Estimates, from a fitted model

# ML-estimated band gap [electron-volts]; ML-estimated shear modulus μ [GPa]; ML-estimated thermal conductivity [W/m·K]
Ge₀.₀₂TePb₀.₉₈, 0.30, 23.3, 1.94
Tl₂GeTe₂.₅₅O₀.₄₅, 0.68, 8.3, 0.350
Ni2MoS5, 1.15, 21.6, 5.1
Yb0.75Bi0.25BrO, 2.73, 25.7, 1.95
LaMg₀.₁₈Cr₀.₈₂O₃, 3.03, 96, 3.58
Ga₄S₉Zn₃, 3.45, 28.1, 3.88
Na0.95H0.05I, 5.56, 8.5, 1.12
cubic Ti₀.₂₅Zr₀.₇₅V₂O₇ (#205), 2.68, 30.8, 3.67
Sm₂MnZn₀.₇Ni₀.₃O₆, 1.89, 73, 2.07
Nd₂CrI₂O₁₁, 2.80, 27.6, 1.21
Ag6AsBrO5, 1.71, 15.9, 0.70
Fe₂Li₅GeBO₉, 2.81, 46.1, 3.55
RbTeBr3, 1.92, 6.5, 0.402
CuLaSrS₃, 2.44, 30.1, 1.30
Ho₃P₉Rb₂Sb₂Zn₁₁, 0.65, 32.3, 1.86
Mn₃EuNaS₈, 0.81, 25.5, 1.46
HfSSe, 1.51, 25.9, 6.0
Na₀.₉₅Ag₀.₀₅F, 7.33, 27.1, 5.6
Sr0.6Ba0.4La2ZnS5, 2.76, 33.4, 0.91
Cs₃Nb₁.₉₄V₀.₀₆S₁₁, 1.90, 8.4, 0.88
Mn0.9Ru0.1O2, 0.99, 85, 10.7
Gd₂Sn₂Se₀.₀₅S₆.₉₅, 1.60, 32.8, 0.94
SrAg2SnS4, 1.59, 15.8, 0.63
EuCu₁.₈₄Ag₀.₁₆SnSe₄, 1.55, 19.6, 0.97